Learned estimates of DFT results for possibly hypothetical materials (not simulated directly)

We ran ML-r2SCAN meta-GGA on AsGeN2V4 in P-6m2, no. 187 and found that its Drude plasma energy ħΩ_p is 3.06 eV. We ran ML-r2SCAN meta-GGA on Sr2Pd6GaSb in R-3m and found that its Drude plasma energy ħΩ_p is 2.05 eV. When Sc2HfCo2 in C2/c is calculated with ML-r2SCAN meta-GGA, the Drude plasma energy ħΩ_p is 2.29 eV. When Co6Pt3Sr2Zn in Fm-3m, no. 225 is calculated with ML-r2SCAN meta-GGA, the Drude plasma energy ħΩ_p is 3.16 eV. When AgAu3Gd2 in P4mm, no. 99 is calculated with ML-r2SCAN meta-GGA, the Drude plasma energy ħΩ_p is 3.94 eV. When AlIr8Mg6Rh in I4/mmm, no. 139 is calculated with ML-r2SCAN meta-GGA, the Drude plasma energy ħΩ_p is 6.37 eV. When VNiIr2 in P4/mmm is calculated with ML-r2SCAN meta-GGA, the Drude plasma energy ħΩ_p is 4.75 eV. We ran ML-r2SCAN meta-GGA on Ge4La2V3Zn in P-4m2, no. 115 and found that its Drude plasma energy ħΩ_p is 1.52 eV.